compound & symmetry & case & functional & remark & result \\
\hline
Rh(111)/MoB2(01−12) (rhombohedral MoB2 structure) & - & - & ML-r2SCAN+rVV10 & this method failed a lab check & work of separation 4.33 J/m² \\
In8Si21Sn3P32 & I4/mcm, no. 140 & - & ML-DFT-r2SCAN & without LO-TO splitting & top optical phonon 532 cm⁻¹ \\
melt-quenched amorphous InSbTe (atomic ratio In:Sb:Te = 27:10:63) & - & - & ML-r2SCAN+rVV10 & a learned potential made the glass & formation energy -0.20 eV/atom \\
a-ZrO2–Ti3Pt interface & - & - & ML-DFT-r2SCAN & a learned potential made the glass & unrelaxed work of separation 4.12 J/m² \\
monolayer GeS on TiTe2 & - & - & ML-r2SCAN+rVV10 with HSE06 band edges & this method failed a lab check & electron barrier 1.79 eV \\
(001)-oriented Ba2FeCrO5 surface & Pmma, no. 51 & from the bulk band edges & ML-DFT-HSE06 & - & ionization potential 4.92 eV \\
YbZnCl5 & C2/m & (100) surface, from the bulk band edges & ML-DFT-HSE06 & - & ionization potential 8.72 eV \\
a-ZrO2–STi interface & - & - & ML-DFT-r2SCAN & a learned potential made the glass & unrelaxed work of separation 2.29 J/m² \\
monolayer HfSe2 contacted by Pt(111) & - & - & ML-r2SCAN+rVV10 with HSE06 band edges & this method failed a lab check & electron barrier 0.49 eV \\
CaF2-type NiSi2(111) contact on orthorhombic RuSb2(101) & - & - & ML-r2SCAN+rVV10 with HSE06 band edges & this method failed a lab check & electron barrier 0.23 eV \\
Ba4Sr4Al8Si7Ge & P3m1, no. 156 & - & ML-DFT-PBEsol & - & resistivity at 300 K 71 μΩ cm \\
Al2SrSi3 & Pmmn, no. 59 & - & ML-DFT-PBEsol & - & resistivity at 300 K 26.1 μΩ cm \\
La2SnH & P4/nmm & (201) surface & ML-DFT-r2SCAN & - & work function 3.13 eV \\
chalcopyrite-type CuPN2(100) covered by orthorhombic BaAg2(011) & - & - & ML-r2SCAN+rVV10 & this method failed a lab check & work of separation 2.09 J/m² \\
junction between GaSb0.8125As0.1875 and In0.4375Al0.25Ga0.3125As0.4375P0.5625 grown on InP(001) & - & - & ML-HSE06 with spin–orbit coupling & this method failed a lab check & electron barrier from the first layer into the second -0.17 eV \\
a-FeScB (atomic ratio Fe:Sc:B = 77:19:4) & - & - & ML-DFT-r2SCAN & a learned potential made the glass & formation energy 0.05 eV/atom \\
MgZn2O3 & Imm2 & Al on Zn's site & ML-DFT-HSE06 & further charges may be stable & transition level above valence band (+1/0) 3.19 eV \\
H3O2 & C2/c, no. 15 & - & ML-r2SCAN+rVV10 & without LO-TO splitting & top optical phonon 3462 cm⁻¹ \\
NiAl2Se4 & P-3m1, no. 164 & - & ML-r2SCAN+rVV10 & - & energy of formation -0.79 eV per atom \\
Sr3NiSn3 & C2/m & - & ML-DFT-r2SCAN & - & energy of formation -0.62 eV per atom \\
a-NbZrSi (atomic ratio Nb:Zr:Si = 78:16:6) & - & - & ML-DFT-r2SCAN & a learned potential made the glass & formation energy 0.06 eV/atom \\
junction between PbHfO3 and Ba0.5Sr0.5Zr0.75Sn0.25O3 grown on KTaO3(001) & - & - & an ML model of a dielectric-dependent hybrid with spin–orbit coupling & this method failed a lab check & electron barrier from the first layer into the second 1.87 eV \\
K5Bi2O2 & P212121, no. 19 & - & ML-DFT-r2SCAN & - & electronic permittivity by r2SCAN 5.37 \\
Y3MgRu & Fmmm & - & ML-DFT-r2SCAN & - & predicted band gap 0.00 eV \\
CdSe (cadmium selenide) & P6222, no. 180 & (10-13) slab & ML-r2SCAN+rVV10 & - & surface energy 0.49 J/m² \\
La3Rh2(CN)2N & I4/mmm, no. 139 & - & ML-DFT-r2SCAN & - & energy of formation -1.00 eV per atom \\
Na2UO4 & P2/m & - & ML-DFT-r2SCAN & - & electronic permittivity by r2SCAN 3.47 \\
(31-2)-oriented HgCa4O5 surface & C2/m, no. 12 & - & ML-DFT-r2SCAN & - & ionization potential 4.38 eV \\
Li3Nb6O11 & P-3m1, no. 164 & V_O migration, path: the easiest & ML-r2SCAN on a learned potential's paths & - & migration barrier 1.59 eV \\
(101)-oriented CoNiP2 surface & Pmc21, no. 26 & - & ML-DFT-r2SCAN & - & adsorption energy of OH by r2SCAN -0.33 eV \\
amorphous Si83La17 oxynitride with 20% N & - & - & an ML model of a learned potential & - & density 3.20 g/cm³ \\
Fr2WBr6 & Fm-3m, no. 225 & - & ML-r2SCAN+U+rVV10 & without LO-TO splitting & top optical phonon 214 cm⁻¹ \\